Neural-network predictions for materials that may not exist (not simulated directly)

amorphous SiO2/HfO2 with an oxide layer of 75% Th and 25% Ga was studied in ML-r2SCAN (remark: a learned potential made the glass; this method failed a lab check; the HfO2 is largely crystalline), where its ΔV_th equals -0.291 V.
Within ML-HSE06, C14H16CdN2O6 (P21/c) is found to have an optical permittivity ε_opt of 2.77.